Predictions of a model fitted to DFT

monoclinic Zr(SO$_{3}$)$_{2}$ [P2$_{1}$/c] | ML-r2SCAN | mean lattice thermal conductivity with one isotope of each element at 300 K by the Boltzmann equation in r2SCAN 1.12 W/(m K)